Approximate values from a learned model for materials that may not exist (not calculations)

Pm-3m TmAu(110) on I-42d CuPN2(100) by ML-r2SCAN+rVV10 -> d_min (film–substrate) 2.12 angstrom